Output of a DFT surrogate (not calculations)

YCu6Sn2 (space group P4/mmm, No. 123), (112) surface plane
functional: an ML model of the study of adsorption in HSE06 (starting from r2SCAN's structures)
E_ads of CO (HSE06): -0.97 eV

Ca2Zn3GaPd9 (space group Cmce, No. 64), (132) surface plane
functional: ML-DFT-r2SCAN
γ_surf: 1.29 J/m²

Li on ZnO(0001)
functional: ML-DFT-r2SCAN
interfacial energy σ: -6.66 J/m²

film of CaSi on Ga2AsP(001)
functional: ML-r2SCAN with HSE06 band edges
remark: this method failed a lab check
Schottky barrier height for electrons: 0.83 eV